Estimates, from a fitted model

Columns: ML-estimated band gap [eV]; ML-estimated Debye temperature [K]
KTm0.01La0.99O2 is 5.2, 353
Ca11CuMo6Br2O23 is 1.6, 411
P4Br2O5 is 4.2, 201
Zn6Sr2CaSb6 is 0.17, 218
LaGaHgS4 is 2.9, 230
Ce0.9Nd0.1Tl2P2S7 is 2.3, 197
Gd1.79Sc0.21Te3 is 0.56, 198
In5LiS8 is 2.2, 257
Y0.16Ca0.84MnO3 is 1.5, 641
ordered GaSi0.5Sn0.5S3 is 2.4, 250
Sr2ScNb0.94Ir0.06O6 is 2.8, 506
CeKO2 is 3.0, 361
Zn5PtTe8 is 0.8, 202
CuZn2GaTe4 is 1.5, 229
CuZn(CN)4 is 4.3, 208
Ce4Bi2S9 is 1.2, 255